Task: estimate the ML-hybrid DFT (HSE06) result for S incorporated on the Sb sublattice (S_Sb) in Ba₃Sr₃Sb₂N₂ (space group P6₃/mmc) (remark: further charges may be stable).
Answer: transition level above valence band (+1/0) 1.28 eV

Task: estimate the ML-hybrid DFT (HSE06) result for Ce on In's site in InN (space group P63mc) (remark: further charges may be stable).
Answer: transition level above valence band (+1/0) 0.60 eV

Q: What does ML-DD-RSH-CAM give for an O vacancy defect (Vac_O) in LiLa₂OsO₆ (space group I4/mcm) (remark: further charges may be stable)?
A: The transition level above valence band (+1/0) is 2.41 eV.

Q: What does ML-r2SCAN with HSE06 band edges give for the Na self-interstitial (Naᵢ) in Na₂Mo₂O₇ (space group P1̄) (remark: further charges may be stable)?
A: The transition level above valence band (+1/0) is 3.75 eV.

Task: estimate the ML-r2SCAN+rVV10 with HSE06 band edges result for Si incorporated on the N sublattice (Si_N) in FeOCl-type ZrNBr (remark: further charges may be stable).
Answer: transition level above valence band (+1/0) 1.92 eV

Task: estimate the ML-hybrid DFT (HSE06) result for W on Nb's site in Ba2PrNbO6 (space group R3) (remark: further charges may be stable; 4f levels left out).
Answer: transition level above valence band (+1/0) 3.84 eV

Q: What does ML-hybrid DFT (HSE06) give for the Co self-interstitial (Coᵢ) in MnCoF₆ (space group R3̄) (remark: further charges may be stable)?
A: The transition level above valence band (+1/0) is 2.69 eV.

Q: What does ML-r2SCAN+rVV10 with HSE06 band edges give for B incorporated on the Se sublattice (B_Se) in CdSe (space group F4̄3m) (remark: further charges may be stable)?
A: The transition level above valence band (+1/0) is 0.47 eV.

Q: What does ML-r2SCAN with HSE06 band edges give for interstitial Sr in Sr2PSF5 (space group P-1) (remark: further charges may be stable)?
A: The transition level above valence band (+1/0) is 3.14 eV.

Q: What does ML-r2SCAN+rVV10 with HSE06 band edges give for H in an interstitial position (Hᵢ) in HgCdSeS (space group R3m) (remark: further charges may be stable)?
A: The transition level above valence band (+1/0) is 0.67 eV.

Q: What does ML-r2SCAN with HSE06 band edges give for H in an interstitial position (Hᵢ) in CuInTeS (space group Cc) (remark: further charges may be stable)?
A: The transition level above valence band (+1/0) is 0.92 eV.

Task: estimate the ML-DD-RSH-CAM result for Gd incorporated on the Sr sublattice (Gd_Sr) in Sr₂MgP₂ (space group Cmc2₁) (remark: further charges may be stable; 4f levels left out).
Answer: transition level above valence band (+1/0) 2.18 eV